Rough figures, taken from calculations and perturbed at random

With approximate HSE06, we obtain for a La_Hf substitution in monoclinic HfO2 a transition level above valence band (0/-1) of 0.43 eV.
With approximate HSE06, we obtain for an extra, interstitial H atom beside C in place of one O atom in Hf0.5Zr0.5O2 in hafnia's polar orthorhombic form, with Hf and Zr in alternate (001) planes (remark: the host may rearrange around C_O–H_i(+7); C_O–H_i(+7) may not be converged; the host may rearrange around C_O(+6); C_O(+6) may not be converged) a charge-conserving binding energy for C_O(+6) + H_i(+1) → C_O–H_i(+7) of -0.63 eV.